{"compound": "ZnP2", "space_group": "C2/c", "system": "(20-1) surface, from the bulk band edges", "method": "ML-HSE06", "ionization potential [eV]": 5.08}